Approximate values from a learned model for materials that may not exist (not simulated directly)

Calculations on Hf₁₈Mg₇Ta₂N₁₃ (space group P-3m1) with ML-HSE yield a predicted electronic band gap of 0.00 eV. With ML-HSEsol, we obtain for Li₈SiS₆ (space group I-4) a predicted electronic band gap of 4.20 eV. With ML-HSE, we obtain for TmAgTe₂ (space group P-42₁m) (remark: 4f levels left out) a predicted electronic band gap of 1.43 eV. With ML-DD-r²SCANH with spin-orbit coupling, we obtain for CuMnGaS3 (space group C2221) a predicted electronic band gap of 2.82 eV. With ML-HSE, we obtain for Tl₂PbZnBr₆ (space group P1) a predicted electronic band gap of 3.77 eV. With ML-HSE, we obtain for Ba₃Co(CN)₃ (space group P6₃/m) a predicted electronic band gap of 1.28 eV. With ML-HSE, we obtain for TiNH (space group F-43m) a predicted electronic band gap of 1.59 eV. With ML-HSE, we obtain for BaCu₈SbAs₂ (space group Cm) a predicted electronic band gap of 0.00 eV. With ML-HSE, we obtain for Na₂PbCu(NO₂)₆ (space group Fmmm) a predicted electronic band gap of 2.19 eV. Calculations on Sr4Nb3As3Br2O18 (space group P21/c) with ML-HSE yield a predicted electronic band gap of 3.84 eV. Calculations on Rb₄Na₉Ag₃S₈ (space group P4₂/m) with ML-HSE yield a predicted electronic band gap of 3.09 eV. With ML-HSE, we obtain for Bi₆Zn₂Mn₈S₂₇ (space group C2) a predicted electronic band gap of 0.47 eV.